# Estimates from a network trained on simulations for possibly hypothetical materials (not calculations)

ML-r²SCAN gives HfTi₂Al₅ (#139) a Drude plasma energy ħΩ_p of 3.81 eV.
ML-HSE06 predicts that KTi(CO3)(PO4) (P21) has a predicted band-gap energy of 4.57 eV.
ML-r²SCAN predicts that AgHoTe₂ (#166) has an ε(0) of 21.2.
ML-r²SCAN+rVV10 predicts that Pd₂GaTe₃ (#9) has a shear elastic modulus of 16.3 GPa.
ML-r²SCAN+rVV10 with HSE06 band edges gives the NiAl(110)/single-layer GaSe contact (remark: this method failed a lab check) a Schottky barrier Φn of 1.03 eV.
ML-r²SCAN predicts that Be3Mo on amorphous ZrO2 (remark: a learned potential made the glass; this method failed a lab check) has an effective metal work function of 3.83 eV.
ML-HSE06+D3 predicts that CaAl₂P₂Te (#160) has a formation energy from the elements of -0.91 eV/atom.
ML-r²SCAN gives a-Ta₀.₄₂Ti₀.₂₆Lu₀.₁₆Ba₀.₁₆O₁.₉₇ (remark: a learned potential made the glass) a low-frequency dielectric constant of 18.2.
ML-r²SCAN gives amorphous As51W23Ti17Al9 oxide (remark: a learned potential made the glass) a low-frequency dielectric constant of 9.8.
ML-r²SCAN gives LaHfCo6B4 (Pmmm) a Drude plasma energy ħΩ_p of 2.93 eV.
ML-r²SCAN+rVV10 gives amorphous Te47Nb44Bi9 oxide (remark: a learned potential made the glass) a mass density ρm of 5.29 g/cc.
ML-r²SCAN predicts that LaNi3 (R-3m) has a predicted band-gap energy of 0.00 eV.